Machine-learning estimates for real and hypothetical materials:

Ti18Ga2Sb3Te12Pd5 (R3m); ML-r²SCAN; phonon-limited resistivity at 300 K 161 μΩ cm
Sr3MgTi2Ni2B16 (P6/mmm); ML-PBEsol; phonon-limited resistivity at 300 K 22 μΩ cm
Ca2Cu9Co (P-6m2); ML-r²SCAN; phonon-limited resistivity at 300 K 13 μΩ cm
triclinic Ag4 Co6 In1 Sc6 V3 (P1, no. 1); ML-PBEsol; phonon-limited resistivity at 300 K 96 μΩ cm
cubic Ca1 Pd2 (Fd-3m, no. 227); ML-r²SCAN; phonon-limited resistivity at 300 K 19 μΩ cm
monoclinic Ag1 C4 Nb8 (C2/m, no. 12); ML-r²SCAN; phonon-limited resistivity at 300 K 78 μΩ cm
tetragonal As6 Fe6 Si4 Sm3 W2 (I4/mmm, no. 139); ML-r²SCAN; phonon-limited resistivity at 300 K 80 μΩ cm
Ba2Gd2Cr5Te12 (P-3m1); ML-r²SCAN; phonon-limited resistivity at 300 K 133 μΩ cm
Zr2GeC (P63/mmc); ML-PBEsol with spin–orbit coupling; phonon-limited resistivity at 300 K 22 μΩ cm
orthorhombic Nb1 Ni1 P1 (Pnma, no. 62); ML-r²SCAN; phonon-limited resistivity at 300 K 35 μΩ cm
Mo2SbSe2 (P21/m); ML-r²SCAN; phonon-limited resistivity at 300 K 112 μΩ cm
cubic Mg1 Ni1 Tl1 (F-43m, no. 216); ML-r²SCAN; phonon-limited resistivity at 300 K 10 μΩ cm
monoclinic Al1 In3 Sr3 (C2/m, no. 12); ML-r²SCAN; phonon-limited resistivity at 300 K 59 μΩ cm
monoclinic Se8 Y5 (C2/m, no. 12); ML-r²SCAN; phonon-limited resistivity at 300 K 96 μΩ cm
monoclinic Cu2 Sc6 Sn1 (P2_1/c, no. 14); ML-r²SCAN; phonon-limited resistivity at 300 K 216 μΩ cm
orthorhombic Ga1 P3 Y2 (Imm2, no. 44); ML-r²SCAN; phonon-limited resistivity at 300 K 43 μΩ cm
monoclinic Cu2 Hf4 Ir7 Nb3 (P2_1/m, no. 11); ML-PBEsol; phonon-limited resistivity at 300 K 44 μΩ cm
rhombohedral Ir1 Te1 (R-3m, no. 166); ML-r²SCAN; phonon-limited resistivity at 300 K 22 μΩ cm
hexagonal Ge1 S5 Sc6 (P6_322, no. 182); ML-r²SCAN; phonon-limited resistivity at 300 K 36 μΩ cm
cubic Dy1 Ga3 Ru1 (Pm-3m, no. 221); ML-PBEsol; phonon-limited resistivity at 300 K 36 μΩ cm
monoclinic Fe1 Ni5 Te5 Ti3 (Pc, no. 7); ML-r²SCAN; phonon-limited resistivity at 300 K 99 μΩ cm
tetragonal In2 S4 Tl1 (I-4, no. 82); ML-r²SCAN; phonon-limited resistivity at 300 K 106 μΩ cm
monoclinic Ir1 La2 Zn3 (Cm, no. 8); ML-r²SCAN; phonon-limited resistivity at 300 K 85 μΩ cm
orthorhombic B2 Ni1 Pt4 Ru6 W8 (Immm, no. 71); ML-PBEsol with spin–orbit coupling; phonon-limited resistivity at 300 K 48 μΩ cm